{"compound": "monolayer Sb2Te3 on IrTe2", "method": "ML-r²SCAN+rVV10 with HSE06 band edges", "remark": "this method failed a lab check", "electron barrier [eV]": 0.23}
{"compound": "monolayer GeS on WSi2(110)", "method": "ML-r²SCAN+rVV10 with HSE06 band edges", "remark": "this method failed a lab check", "electron barrier [eV]": 0.89}
{"compound": "monolayer WSe2 on NbS2", "method": "ML-r²SCAN+rVV10 with HSE06 band edges", "remark": "this method failed a lab check", "electron barrier [eV]": 1.92}
{"compound": "1L-BiOBr in contact with Td-WTe2", "method": "ML-r²SCAN+rVV10 with HSE06 band edges", "remark": "this method failed a lab check", "electron barrier [eV]": -0.16}